At the ML-DFT-r2SCAN level, a neutral missing Se atom in orthorhombic CuCdGaSe$_3$ [No. 20] (selenium chemical potential at its upper limit) shows an E$_f$ of 2.65 eV.
At the ML-DFT-r2SCAN level, a neutral Sr vacancy in Sr14Pb3As12 [R3] (Sr-rich) shows an E$_f$ of 3.87 eV.
At the ML-DFT-r2SCAN level, a neutral missing I atom in orthorhombic Mn$_4$Cd$_2$As$_3$I$_3$ [No. 61] (iodine chemical potential at its upper limit) shows an E$_f$ of 2.72 eV.
At the ML-DFT-r2SCAN level, a neutral Cu vacancy in NaCuAs2 [P21/c] (Cu-rich) shows an E$_f$ of 0.45 eV.
At the ML-DFT-r2SCAN level, a neutral missing Cd atom in rhombohedral ordered Ba$_2$BiCd$_{0.5}$Zn$_{0.5}$O$_6$ [No. 166] (cadmium chemical potential at its upper limit) shows an E$_f$ of 4.51 eV.
According to ML-r²SCAN+U, a neutral O vacancy in Sr8Cr3Ni3ClO21 [P63] (O-rich) has an E$_f$ of 0.58 eV.
At the ML-DFT-r2SCAN level, a neutral missing Ge atom in tetragonal BaAu$_2$Ge$_2$ [No. 139] (germanium chemical potential at its upper limit) shows an E$_f$ of 0.81 eV.
At the ML-DFT-r2SCAN level, a neutral missing S atom in monoclinic Ag$_2$CrV$_2$S$_6$ [No. 12] (sulfur chemical potential at its upper limit) shows an E$_f$ of 1.90 eV.